| formula | symmetry | case | theory | enthalpy of solution from the pure element [eV] |
|---|---|---|---|---|
| fcc Ga | - | silicon dissolved at low concentration | ML-r²SCAN | 0.77 |
| hexagonal La | P63/mmc, #194 | aluminum dissolved at low concentration | ML-r²SCAN | -0.65 |
| cubic Co | I-43m, #217 | arsenic dissolved at low concentration | ML-r²SCAN | -0.07 |
| rhombohedral Sn | R-3m, #166 | copper dissolved at low concentration | ML-r²SCAN+rVV10 | 1.22 |
| hexagonal Rh | P63/mmc, #194 | aluminum dissolved at low concentration | ML-r²SCAN | -2.00 |
| Ru | P63/mmc | dilute Mo solute | ML-r²SCAN | -0.24 |
| Au | P63/mmc | dilute S solute | ML-r²SCAN | 1.35 |
| hexagonal Ag | P63/mmc, #194 | sulfur dissolved at low concentration | ML-r²SCAN | 0.35 |
| rhombohedral Sb | R-3m, #166 | sulfur dissolved at low concentration | ML-r²SCAN+rVV10 | 0.23 |
| Mg | P63/mmc | dilute Ga solute | ML-r²SCAN | -0.26 |